Rough figures, taken from calculations and perturbed at random

bixbyite Sc2O3, nearest-neighbour pair of Si substituting for Sc and the Zr-on-Sc substitution / approximate HSE06 / neutral binding energy 0.64 eV
zinc-blende GaP in F-43m, complex of an empty P lattice site and an extra H atom between lattice sites at nearest-neighbour separation / approximate HSE06 (remark: v_P–H_i(-2) can rearrange into a lower defect; v_P–H_i can rearrange into a lower defect; v_P can rearrange into a lower defect) / energy released by the reaction v_P(-1) + H_i(-1) → v_P–H_i(-2) 1.1 eV
β-Si3N4, Mg_Si substitutional defect adjacent to Ge on the Si sublattice / approximate HSE06 (remark: Ge_Si–Mg_Si(-2) is lower with its parts further apart) / reaction energy gain for Ge_Si(0) + Mg_Si(-2) → Ge_Si–Mg_Si(-2) -0.29 eV
diamond cubic Si in Fd-3m, Ge on Si's site next to a vacancy of Si / approximate HSE06 (remark: the host may rearrange around Ge_Si–v_Si(-2); the host may rearrange around v_Si(-2)) / binding energy associated with Ge_Si(0) + v_Si(-2) → Ge_Si–v_Si(-2) 0.22 eV
monoclinic HfO2 in P21/c, Ca replacing a Hf atom next to substitutional Nb on the Hf sublattice / approximate HSE06 / binding energy (Fermi level at the conduction band's bottom) -0.48 eV
wurtzite GaN, F_N substitution paired with F at a N site / approximate HSE06 / fixed-charge binding energy (q = +4) -1.98 eV
4H-SiC, nearest-neighbor pair of a Si vacancy and Cl substituting for C / approximate HSE06 (remark: v_Si can rearrange into a lower defect) / energy lowering upon pairing, Cl_C(+1) + v_Si(-2) → Cl_C–v_Si(-1) 6.67 eV
bixbyite In2O3, complex of F at an O site and F on the O site / approximate HSE06 / Fermi-level-dependent binding energy at the host's own trapped hole's level -0.24 eV
HfZrO4 in Pc, nearest-neighbour pair of the N-on-O substitution and C substituting for O, an ordered alloy / approximate HSE06 (remark: the host may rearrange around C_O(+4); a level of C_O–N_O may be missing) / complex binding energy, C_O(+4) + N_O(-1) → C_O–N_O(+3) 2.1 eV
wurtzite BeO, single Be vacancy paired with the Li_Be substitutional defect at nearest-neighbour distance / approximate HSE06 (remark: Li_Be–v_Be can rearrange into a lower defect) / complex binding energy for total charge -2 -0.51 eV
wurtzite AlN in P63mc, N_i interstitial beside an extra, interstitial nitrogen atom / approximate HSE06 / energy gain upon N_i(+1) + N_i(+1) → N_i–N_i(+2) 1.72 eV
alpha-Al2O3 in R-3c, Y in place of one Al atom beside C at an O site / approximate HSE06 (remark: C_O–Y_Al(-2) has rearranged away from the named sites) / energy gain upon C_O(-2) + Y_Al(0) → C_O–Y_Al(-2) 0.63 eV
rutile GeO2, Sb_Ge-V_Ge complex / approximate HSE06 (remark: the host may rearrange around Sb_Ge–v_Ge(0); v_Ge(0) can rearrange into a lower defect; the host may rearrange around v_Ge(0); v_Ge can rearrange into a lower defect) / binding energy with pair and constituents neutral 3.14 eV
zinc-blende BAs, Be atom occupying a B site paired with a missing B atom / approximate HSE06 / neutral-state association energy 0.09 eV
tungstenite (WS2) in P63/mmc, one C atom in place of a host S atom directly beside Mo on the W sublattice / approximate HSE06 / binding energy (positive if they attract) (Fermi level at the valence band's top) -0.06 eV
α-Ge, nearest-neighbour configuration of S at a site normally held by Ge and Si at a site normally held by Ge / approximate HSE06 / binding energy (positive if they attract) (S_Ge(0) + Si_Ge(0) → S_Ge–Si_Ge(0)) -0.31 eV